Neural-network predictions for known or invented materials (not calculations)

## cubic HfPdSn(100)/orthorhombic Bi2SiO5(100) heterostructure
ML-r2SCAN+rVV10 with HSE06 band edges results
VBO (HfPdSn relative to Bi2SiO5): 2.66 eV

## orthorhombic K2S3(110)/cubic PbSe(100) heterostructure
ML-r2SCAN+rVV10 with HSE06 band edges results
VBO (K2S3 relative to PbSe): -0.75 eV

## P63mc GaN(10-10) on Pnma SrCO3(100), fit 2
ML-r2SCAN+rVV10 with HSE06 band edges results
VBO (GaN relative to SrCO3): 1.58 eV

## monoclinic Al2O3(100)/pyrite-type PtAs2(100) heterostructure
ML-r2SCAN+rVV10 with HSE06 band edges results
VBO (Al2O3 relative to PtAs2): -2.31 eV

## orthorhombic InS(010)/hexagonal Mg3BN3(10-10) heterostructure
ML-r2SCAN+rVV10 with HSE06 band edges results
VBO (InS relative to Mg3BN3): -0.32 eV

## trigonal HfSe2(0001)/cubic RuSi(100) heterostructure
ML-r2SCAN+rVV10 with HSE06 band edges results
VBO (HfSe2 relative to RuSi): -0.45 eV

## cubic ZrO2(110)/hexagonal K3Bi(0001) heterostructure
ML-r2SCAN+rVV10 with HSE06 band edges results
VBO (ZrO2 relative to K3Bi): -3.63 eV

## cubic YN(100)/cubic PbSe(110) heterostructure, coincidence cell 2
ML-r2SCAN+rVV10 with HSE06 band edges results
VBO (YN relative to PbSe): -0.25 eV

## rhombohedral BaSiF6(11-20)/rock-salt MgO(100) heterostructure
ML-r2SCAN+rVV10 with HSE06 band edges results
VBO (BaSiF6 relative to MgO): -4.07 eV

## cubic BP(100)/rhombohedral NaScO2(0001) heterostructure
ML-r2SCAN+rVV10 with HSE06 band edges results
VBO (BP relative to NaScO2): -0.19 eV

## hexagonal SrAs(10-10)/cubic Ge(110) heterostructure, coincidence cell 2
ML-r2SCAN+rVV10 with HSE06 band edges results
VBO (SrAs relative to Ge): -0.64 eV

## P2/c InNbO4(110) on F-43m ScNiBi(110)
ML-r2SCAN+rVV10 with HSE06 band edges results
VBO (InNbO4 relative to ScNiBi): -4.11 eV

## zinc-blende BeTe(110)/cubic YNiBi(110) heterostructure, coincidence cell 3
ML-r2SCAN+rVV10 with HSE06 band edges results
VBO (BeTe relative to YNiBi): -1.13 eV

## orthorhombic perovskite NaMgF3(010)/tetragonal AlGaAs2(001) [zincblende (100)] heterostructure
ML-r2SCAN+rVV10 with HSE06 band edges results
VBO (NaMgF3 relative to AlGaAs2): -5.48 eV

## F-43m SiGe(110) on R-3m TlErS2(0001)
ML-r2SCAN+rVV10 with HSE06 band edges results
remark: 4f levels left out
VBO (SiGe relative to TlErS2): 0.01 eV

## trigonal Rb2PtC2(10-10)/orthorhombic Ca2SnO4(101) heterostructure
ML-r2SCAN+rVV10 with HSE06 band edges results
VBO (Rb2PtC2 relative to Ca2SnO4): 2.82 eV

## tetragonal Cu2CdSiTe4(110)/zircon-type ZrSiO4(100) heterostructure
ML-r2SCAN+rVV10 with HSE06 band edges results
VBO (Cu2CdSiTe4 relative to ZrSiO4): 4.14 eV

## cubic Dy2O3(110)/trigonal CaCd2As2(10-11) heterostructure
ML-r2SCAN+rVV10 with HSE06 band edges results
remark: 4f levels left out
VBO (Dy2O3 relative to CaCd2As2): -3.21 eV

## hexagonal BeO(10-10)/rhombohedral GaF3(0001) heterostructure
ML-r2SCAN+rVV10 with HSE06 band edges results
VBO (BeO relative to GaF3): 3.03 eV

## Ruddlesden-Popper Ca3Ti2O7(110)/orthorhombic Sn2S3(001) heterostructure
ML-r2SCAN+rVV10 with HSE06 band edges results
VBO (Ca3Ti2O7 relative to Sn2S3): -2.10 eV

## cubic PbS(100)/tetragonal CuGaS2(101) heterostructure, coincidence cell 2
ML-r2SCAN+rVV10 with HSE06 band edges results
VBO (PbS relative to CuGaS2): 0.51 eV

## tetragonal BaMoO4(112)/tetragonal CaMoO4(001) heterostructure, coincidence cell 3
ML-r2SCAN+rVV10 with HSE06 band edges results
VBO (BaMoO4 relative to CaMoO4): -0.01 eV

## orthorhombic Mg2SiO4(100)/orthorhombic CsS(011) heterostructure
ML-r2SCAN+rVV10 with HSE06 band edges results
VBO (Mg2SiO4 relative to CsS): -2.36 eV

## Pmc21 InGaN2(110) [wurtzite (10-10)] on Fd-3m C(111)
ML-r2SCAN+rVV10 with HSE06 band edges results
VBO (InGaN2 relative to C): -0.20 eV

## rhombohedral NaInSe2(11-20)/wurtz-stannite Cu2ZnSiS4(010) heterostructure
ML-r2SCAN+rVV10 with HSE06 band edges results
VBO (NaInSe2 relative to Cu2ZnSiS4): -0.50 eV

## monoclinic HgCdO2(11-1)/cubic RbCl(100) heterostructure, coincidence cell 4
ML-r2SCAN+rVV10 with HSE06 band edges results
VBO (HgCdO2 relative to RbCl): 1.65 eV

## trigonal SrMg2Bi2(0001)/cubic Si(111) heterostructure
ML-r2SCAN+rVV10 with HSE06 band edges results
VBO (SrMg2Bi2 relative to Si): 0.50 eV

## trigonal CaMg2Bi2(0001)/cubic SnF3(100) heterostructure
ML-r2SCAN+rVV10 with HSE06 band edges results
VBO (CaMg2Bi2 relative to SnF3): 3.74 eV

## cubic NaBr(100)/cubic ZrO2(110) heterostructure
ML-r2SCAN+rVV10 with HSE06 band edges results
VBO (NaBr relative to ZrO2): 0.08 eV

## rhombohedral AlF3(10-14)/hexagonal WSe2(0001) heterostructure
ML-r2SCAN+rVV10 with HSE06 band edges results
VBO (AlF3 relative to WSe2): -7.25 eV

## trigonal La2O3(0001)/cubic ZrO2(110) heterostructure
ML-r2SCAN+rVV10 with HSE06 band edges results
VBO (La2O3 relative to ZrO2): 0.06 eV

## Pbam PbZrO3(100) on P42/mnm MgF2(100)
ML-r2SCAN+rVV10 with HSE06 band edges results
VBO (PbZrO3 relative to MgF2): 5.40 eV